formula	symmetry	case	method	remark	result
Na2Ti3PbS8 (sodium titanium lead sulfide)	P31m	-	ML-r2SCAN+D4	-	ΔEf -1.39 eV atom⁻¹
germanium(IV) sulfide	P21/c	In substitutional on Ge, in the growth regime where the defect forms most readily	ML-r2SCAN+rVV10 with HSE06 band edges	further charges may be stable	midgap formation energy 0.82 eV
AuGa on top of gallium phosphide (110)	-	-	ML-r2SCAN with HSE06 band edges	this method failed a lab check	Schottky barrier height for electrons 1.46 eV
LiAs5O12	Pm	(100)-oriented surface	ML-r²SCAN	-	γ_surf 0.49 J/m²